Estimated by a model fitted to DFT

Within ML-r2SCAN+rVV10, F-43m NiMnSb(100) on P63/mmc Ti(0001) is found to have a separation work of 4.11 J m-2.

BiNbO4 (100)/HfO2 (011) (Pbca) was studied in ML-r2SCAN+rVV10, where its separation work equals 1.8 J m-2.

tetragonal MoO2 (101)/LiTl (111) was studied in ML-r2SCAN+rVV10, where its separation work equals 1.78 J m-2.

Tm (10-10)/LaCu2 (0001) was studied in ML-r2SCAN+rVV10, where its separation work equals 2.89 J m-2.

Within ML-r2SCAN+rVV10, RuAl (110)/Bi2O2Te (103) (remark: this method failed a lab check: work of separation) is found to have a separation work of 1.98 J m-2.

Within ML-r2SCAN+rVV10, Sc2C (0001)/SiO2 (100) (P41212) (remark: this method failed a lab check: work of separation) is found to have a separation work of 3.33 J m-2.

Within ML-r2SCAN+rVV10, the Fe2P-type Pd2Si (11−21)–Rh (111) interface (remark: this method has passed no lab check, and failed one on pairs that react) is found to have an ideal work of separation (W_sep) of 4.14 J m-2.

Within ML-r2SCAN+rVV10, CoPt (100)/Ni3Sn4 (001) is found to have a separation work of 3.29 J m-2.

AlGaAs2 (001) [zincblende (100)]/CaS (100) was studied in ML-r2SCAN+rVV10, where its separation work equals 0.77 J m-2.

Cu (111)/ScPdSb (110) was studied in ML-r2SCAN+rVV10 (remark: this method failed a lab check: work of separation), where its separation work equals 2.44 J m-2.

SrAgP (10-12)/MgBe2N2 (10-11) was studied in ML-r2SCAN+rVV10, where its separation work equals 0.66 J m-2.

Within ML-r2SCAN+rVV10, FeNi3 (110)/Au (100) is found to have a separation work of 3.37 J m-2.

Zr3AlN (001)/Ag3Sn (001) was studied in ML-r2SCAN+rVV10, where its separation work equals 2.28 J m-2.

Pnma NiSi(001) on Pm-3m HoMg(110) was studied in ML-r2SCAN+rVV10, where its separation work equals 3.16 J m-2.

NbB (001)/Ta2Ni (110) was studied in ML-r2SCAN+rVV10, where its separation work equals 5.64 J m-2.

YGe3 (010)/HfSe3 (101) was studied in ML-r2SCAN+rVV10 (remark: this method failed a lab check: work of separation), where its separation work equals 3 J m-2.